compound  space group  case  functional  remark  result
Cs1 Mo2 O8 Tl1  P-3m1, No. 164  -  ML-r2SCAN  -  ab-plane hole mass 4.5 m_0
CsWN5  P21/c  -  ML-r2SCAN  -  vibrational free energy at 1000 K -229 meV atom⁻¹
As8 Ca1 Ge3 Sr6  Amm2, No. 38  -  ML-r2SCAN  -  predicted smallest valence-to-conduction band separation at the same k-point 0.89 eV
Rb3KPa2Se6  C2/m  -  ML-r²SCAN+rVV10 shifted to the HSE06 gap  -  Δn (long-wavelength limit) 0.101
ZnSc2O4  Cmcm  -  ML-r²SCAN shifted to the HSE06 gap  -  ideal solar conversion efficiency of a 0.5 micron thick PV cell without phonon-assisted absorption 0.1 %
As2 Co1 Cr1  Pmn2_1, No. 31  -  ML-r²SCAN+rVV10  -  absorptance averaged over the solar spectrum in the opaque limit 48.8 %
BOF (boron oxyfluoride)  R3m, No. 160  -  ML-r²SCAN+rVV10 and r²SCAN  -  highest longitudinal piezoelectric coefficient g 201 mV m/N
Ag1 Al3 Ca1 Ga15 Zn4  P6_3/mmc, No. 194  -  ML-r2SCAN  -  square root of the mean-square Fermi velocity 8.1 ×10⁵ m/s
Mo1 Na3 Si1  P1, No. 1  -  ML-r2SCAN  -  saturation magnetisation μ_0M_s 0.008 T
Ca1 Rb1 Ta1 Te4  P2_1/m, No. 11  -  ML-r²SCAN+rVV10 shifted to the HSE06 gap  -  direct absorption onset at α = 1 μm⁻¹ 1.92 eV
Ho1 Mg1 Se4 Ti1  Imma, No. 74  -  ML-r2SCAN  -  electron DOS mass m_de 1.12 m_0
amorphous silicon zirconium oxynitride (Zr/(Si+Zr) = 0.1, N/(N+O) = 0.31)  -  -  ML-r²SCAN+rVV10  a learned potential made the glass  average cation coordination number 4.13
Br1 Cs4 H1 I2  P2/m, No. 10  -  ML-r²SCAN+rVV10  -  formation energy per atom including spin-orbit coupling -1.41 eV per atom
Mn8 O18 Sr3 Ti2  P2_1/c, No. 14  T = 300 K  ML-r²SCAN+U  -  heat-capacity-weighted mean anharmonic linewidth relative to frequency (%) 3.04
Gd2 In2 O19 Re2 Te2  P-1, No. 2  -  ML-r2SCAN  -  normal-incidence reflectivity from ε_∞ 0.106
N1 Ta4  I4/mmm, No. 139  -  ML-r2SCAN  -  Debye characteristic temperature 328 K